Rough figures, taken from calculations and perturbed at random

approximate HSE run on ferroelectric orthorhombic hafnium oxide, Ti–vacancy complex (TiHf–VO) finished: E_bind for Ti_Hf′ + Va_O× -> (Ti_Hf-Va_O)′ (energy released on pairing) = 0.15 eV